| crystal | method | interface energy [J/m²] |
|---|---|---|
| Ti3Ga in contact with InP(110) | ML-DFT (r2SCAN) | -0.41 |
| Pt2Ge in contact with β-Ga2O3(001) | ML-DFT (r2SCAN) | 1.36 |